Formula; Symmetry; Case; Functional; Remark; Result
monolayer GeSe on PdTe2; -; -; ML-r2SCAN+rVV10; -; unrelaxed work of separation 0.39 J/m²
TiCu/ZnO(0001) interface; -; -; ML-r2SCAN with HSE06 band edges; this method failed a lab check; electron barrier -0.71 eV
BaO(100)/hexagonal CdS(10-10); -; -; ML-r2SCAN+rVV10 with HSE06 band edges; -; valence offset (film less substrate) 0.15 eV
BaSr2Au8Sn3; P-3m1, No. 164; -; ML-r²SCAN; -; plasma frequency 3.81 eV
MgCuBi; F-43m; -; ML-r²SCAN; -; phonon-limited resistivity at 300 K 16.6 μΩ cm
Ca5HfGe2O11; P21/c; -; an ML model of an optimally tuned hybrid; -; estimated band gap 6.76 eV
Zr6Ti7Co2Se24; P4_2/mcm, No. 132; -; ML-r²SCAN; -; energy of formation -1.32 eV/atom
ZrPt6Al; P4/mmm; -; ML-r²SCAN; -; bulk modulus 241 GPa
SnSe; Pnma, No. 62; Sn/Se site exchange, charge: 0; ML-r2SCAN+rVV10; -; energy to exchange two nearby atoms 2.78 eV
ScMn2; Cmcm; -; ML-r²SCAN; -; shear modulus 55 GPa
Ag6Zn3Al2(10-17) surface; R-3m, No. 166; -; ML-r²SCAN; -; work function 4.44 eV
Ba8ZnGa2(001) surface; C2/m, No. 12; -; ML-r²SCAN; -; work function 2.28 eV
melt-quenched amorphous As0.62Te0.38; -; -; ML-r2SCAN+D3; a learned potential made the glass; formation energy 0.12 eV/atom
Al2Co2Pb(010) surface; C2/c, No. 15; -; ML-r²SCAN; -; surface energy 1.02 J/m2
Ca5Au2/AlGaSb2(110) interface; -; -; ML-r²SCAN; -; interface energy -0.97 J/m²
CaMnCoSiS4; I-4, No. 82; -; ML-HSE; -; electronic permittivity 6.53
TaW4; I4/m, No. 87; -; ML-r²SCAN; -; shear modulus 138 GPa
YB3O6; Ibam; Dy on Y's site, in the growth that favours it most; ML-r2SCAN with HSE06 band edges; further charges may be stable; formation energy with Fermi level in mid gap 0.22 eV
Cmc21 SrBi2Ta2O9(100) on Fd-3m ZnGa2O4(110); -; -; ML-r2SCAN+rVV10 with HSE06 band edges; -; valence offset (film less substrate) 0.19 eV
MoS2 monolayer channel with an a-Si0.9Al0.1O1.95 dielectric; -; -; ML-r2SCAN with hybrid band edges; "a learned potential made the glass; this method failed a lab check"; electron barrier 3.09 eV
W(110) on LiYF4(112) (scheelite structure); -; -; ML-r2SCAN+rVV10 with HSE06 band edges; -; electron barrier 3.92 eV
MoIr/BP(110) interface; -; -; ML-r2SCAN with HSE06 band edges; this method failed a lab check; electron barrier 1.31 eV
melt-quenched amorphous B0.37N0.63; -; -; ML-r²SCAN; a learned potential made the glass; density 2.88 g/cm³
Be2HfO4; I-42d, No. 122; Hf_Be center, in the growth that favours it most; ML-r2SCAN with HSE06 band edges; further charges may be stable; formation energy with Fermi level in mid gap 0.38 eV
melt-quenched amorphous silicon titanium oxynitride (Ti/(Si+Ti) = 0.37, N/(N+O) = 0.35); -; -; ML-r2SCAN with HSE06's shift; "a learned potential made the glass; this method failed a lab check"; estimated Tauc gap 3.53 eV
Ag4Ta7(AsF6)F42(1-10) surface; P1, No. 1; -; ML-r2SCAN+D4; -; surface energy 0.15 J/m2
Co2ScAl(110) surface; Fm-3m, No. 225; -; ML-RPBE; -; adsorption energy of O by RPBE -1.80 eV
β-Al0.75Ga1.25O3/β-Al0.5In0.25Ga1.25O3 on β-Al0.25Ga1.75O3(001); -; -; an ML model of a dielectric-dependent hybrid+SOC; this method failed a lab check; hole barrier from the first layer into the second -0.12 eV
GeTi3O7(001) surface; P2_1/m, No. 11; -; ML-r²SCAN; -; ionization energy 6.29 eV
Lu4Sn2GeBi8S21; P1, No. 1; -; ML-r2SCAN+rVV10; -; energy of formation -0.93 eV/atom
Pt2Ga3/AlGaN2(0001) interface; -; -; ML-r²SCAN; -; interface energy 1.44 J/m²
melt-quenched amorphous Te0.83Sr0.17O1.83; -; -; ML-r²SCAN; a learned potential made the glass; static dielectric constant 20.0